{"formula": "Pb2BaAtF5", "sg": "P4/nmm", "xc": "ML-r²SCAN+rVV10", "distance to the next valence band [eV]": 0.014}